ML-r2SCAN+rVV10 predicts that a film of cubic MgSe2(100) on rhombohedral NaInS2(10-11) (remark: this method failed a lab check) has a W_sep of 0.43 J/m².
ML-r2SCAN with HSE06 band edges predicts that the Fe(Al) defect in orthorhombic CaAlO(BO3) [No. 37] (at the allowed chemical potentials that minimize its formation energy) (remark: further charges may be stable) has a formation energy with the Fermi level at midgap of 0.53 eV.
an ML model of the study of adsorption in HSE06+D4 (starting from r2SCAN's structures) gives the monoclinic Cu3Se2 (001) surface [No. 11] a HSE06-D4 adsorption energy of CO of -0.57 eV.
ML-RPBE predicts that the monoclinic Zr2Sc2V5P (100) surface [No. 12] has an adsorption energy of atomic oxygen at the GGA-RPBE level of -3.13 eV.
ML-r2SCANh predicts that Ho4Zn3Hg3Te12 [P-1] (remark: without LO-TO splitting) has a top zone-centre optical mode of 190 cm^-1.
ML-r2SCAN+U predicts that ZnFeCNF10 [P-1] has an effective mass of a hole (m*_h) of 18.9 m_e.
ML-r2SCAN+rVV10 gives the IrTe2/MoSi2N4 monolayer contact a work of separation without relaxation of 0.29 J/m².
ML-DFT (r2SCAN) predicts that orthorhombic SrRu2Ge2 [No. 70] has a ΔE_f of -0.52 eV atom⁻¹.
ML-DFT (r2SCAN) predicts that hexagonal Sc5Ga3 [No. 193] has a ΔE_f of -0.57 eV atom⁻¹.
ML-r2SCAN+rVV10 gives Fe(110) on a SnO2(100) (rutile type) substrate (remark: this method failed a lab check) a W_sep of 2.74 J/m².
ML-r2SCAN+rVV10 with HSE06 band edges gives monolayer α-In2Se3 (octahedral In down) on TaS2 (remark: this method failed a lab check) an n-type barrier height of 0.65 eV.
ML-r2SCAN+rVV10 with HSE06 band edges gives Mo(110) on an AlN(11−20) (wurtzite type) substrate an n-type barrier height of 2.68 eV.
ML-DFT (r2SCAN) predicts that VMnGa2 [P4/mmm] has a G of 72 GPa.
ML-r2SCAN+rVV10 gives a film of monoclinic La2Si2O7(001) on cubic ZnS(110) (remark: this method failed a lab check) a W_sep of 0.86 J/m².
ML-DFT (r2SCAN) predicts that the cubic TiCo10B3 (100) surface [No. 225] has a r²SCAN ΔE_ads(H) of -0.83 eV.
ML-r2SCAN with HSE06 band edges gives ErS deposited on ZnSe(110) (remark: this method failed a lab check; 4f levels left out) an n-type barrier height of 0.64 eV.